Estimated by a model fitted to DFT

We ran ML-predicted HSE06 on Cl on C's site next to interstitial Fe in 4H-SiC (P63mc) (remark: shallow levels aren't counted) and found that its (+2/+1) CTL above the VBM is 1.9 eV.
We ran surrogate HSE06 on Be on Hf's site next to interstitial Co in HfO2 (Pca21) (remark: shallow levels aren't counted) and found that its (+1/0) CTL above the VBM is 2.36 eV.